Estimated by a model fitted to DFT

bixbyite In2O3 (space group Ia-3), defect pair of a Be-for-In substitution and a Re-for-In substitution by surrogate HSE06 hybrid DFT (remark: shallow levels aren't counted) => (+3/+2) triple donor level above the valence band 1.72 eV
α-Al2O3 (space group R-3c), defect pair of an In-for-Al substitution and a F interstitial by surrogate HSE06 hybrid DFT => complex binding energy (energy released on pairing) for (In(Al)-F(i))′′′ formed from In(Al)′′ + F(i)′ -0.1 eV
diamond cubic Si (space group Fd-3m), Pt on Si's site next to interstitial vanadium (V, which isn't a vacancy) by ML-predicted HSE06 hybrid DFT (remark: shallow levels aren't counted) => (0/−1) acceptor level above the valence band 0.9 eV
rhombohedral perovskite LaAlO3, defect pair of a P-for-O substitution and a N interstitial by estimated HSE06 hybrid DFT (remark: shallow levels aren't counted) => (+2/+1) double donor level above the valence band 2.56 eV